Properties predicted by machine learning:

a-S63Sb21Ge16 by ML-DFT-HSE06 (remark: a learned potential made the glass) -> estimated band gap (tail states excluded) 2.78 eV
LaS on GaAs(001) by ML-r²SCAN with HSE06 band edges (remark: this method failed a lab check) -> n-type barrier height 0.73 eV
K15Br27Cl18O10 [C2/m] by ML-r²SCAN+U+rVV10 -> effective mass of electrons 4.0 mₑ
bilayer Sr2FeO3Br by ML-r²SCAN+rVV10 (remark: this method failed a lab check) -> W_sep 0.324 J/m²
In0.1875Al0.125Ga0.6875P/In0.25Al0.4375Ga0.3125As on GaAs(001) by ML-HSE06 + spin-orbit coupling (remark: this method failed a lab check) -> valence band offset of the first layer with respect to the second layer -0.29 eV
Ti(0001)/LiF(100) by ML-r²SCAN+rVV10 with HSE06 band edges (remark: this method failed a lab check) -> n-type barrier height 4.32 eV
PmDy15O24 [C2] by ML-DFT-r2SCAN -> hole effective mass m_p* 5.2 mₑ
Co(0001)/Al-terminated Ta2AlC(0001) (211 MAX structure) interface by ML-r²SCAN+rVV10 (remark: this method failed a lab check) -> ideal work of separation 4.13 J/m²
CrN(100)/DyH2(111) by ML-r²SCAN+rVV10 (remark: this method failed a lab check) -> ideal work of separation 1.94 J/m²
monolayer BiOBr/Td-MoTe2 interface by ML-r²SCAN+rVV10 with HSE06 band edges (remark: this method failed a lab check) -> n-type barrier height -0.11 eV
Cs8Ba3SnTe4Au14 [P-421c] by ML-DFT-r2SCAN -> bulk modulus 21.9 GPa
CrNi2Ga2 [Pm] by ML-DFT-r2SCAN -> shear modulus G 56 GPa